A fitted model's guesses for possibly hypothetical materials (not first-principles results)

Cu4Au4Ni3 in #71 by ML-r²SCAN -> ratio of absorption cross-section to particle volume for a small sphere suspended in water at wavelengths of 400 to 700 nm 20.1 μm²/μm³
AsIr3Si4 in P63/m by ML-r²SCAN -> ratio of absorption cross-section to particle volume for a small sphere suspended in water at wavelengths of 400 to 700 nm 10.1 μm²/μm³